Machine-learning estimates, not calculations

[surrogate r2SCAN] TiO2 (I41/amd), vacancy-assisted Lu on Ti sites (with V_Ti) with charge -5, anatase: activation energy for migration = 2.36 eV